Rough figures, taken from calculations and perturbed at random

approximate HSE06 run on alpha-quartz SiO2 [P3221], Sn_Si substitutional defect as a nearest neighbour of Sn occupying one Si site finished: binding energy, neutral complex from neutral partners = -0.12 eV
approximate HSE06 run on cubic diamond (C), beryllium on the carbon site paired with tin replacing a carbon atom finished: binding energy evaluated at mid-gap = 3.41 eV